Values estimated by a neural network for possibly hypothetical materials (not first-principles results)

Within ML-DFT-r2SCAN, YCu4Al6 (space group Cm) is found to have a worst-axis resistivity scaling figure of merit ρ_0 × λ of 25 ×10⁻¹⁶ Ω m².